Surrogate-model predictions

formula & method & remark & work of separation [J/m²] \\
\hline
cubic ScPt(110)/cubic TlBr(110) & surrogate r2SCAN+rVV10 & this method failed a lab check: work of separation & 0.89 \\
Pm-3n V3Sn(100) on Pnna GeAsSe(001) & surrogate r2SCAN+rVV10 & this method failed a lab check: work of separation & 1.96 \\
tetragonal YB$_4$(100)/trigonal Pr$_2$O$_2$S(0001) & surrogate r2SCAN+rVV10 & this method failed a lab check: work of separation & 1.77 \\
B$_2$O$_3$(01−11) with a Pt(111) overlayer & surrogate r2SCAN+rVV10 & this method failed a lab check: a work of adhesion's change between two substrates & 0.4 \\
tetragonal Nb$_4$O$_5$(100)/orthorhombic MoGe$_2$(001) & surrogate r2SCAN+rVV10 & - & 2.98 \\
tetragonal CuAl$_2$(110)/tetragonal HfH$_2$(112) & surrogate r2SCAN+rVV10 & - & 2.25 \\
tetragonal ZrSiS(001)/rhombohedral Ni$_3$S$_2$(10-11) & surrogate r2SCAN+rVV10 & - & 0.72 \\
cubic Mo$_3$Ga(100)/orthorhombic TiSi(110) & surrogate r2SCAN+rVV10 & - & 4.49 \\
cubic HfO$_2$(110)/tetragonal CaHBr(001) & surrogate r2SCAN+rVV10 & - & 0.3 \\
cubic Co$_2$MnGe(111)/hexagonal TiSe(10-10) & surrogate r2SCAN+rVV10 & - & 2.82 \\
R-3m Sb(0001) on P-1 HfZrO4(001) [baddeleyite (001)] & surrogate r2SCAN+rVV10 & this method failed a lab check: work of separation & 0.42 \\
hexagonal Zr$_5$Ge$_3$(0001)/tetragonal CoPt(001) & surrogate r2SCAN+rVV10 & - & 4 \\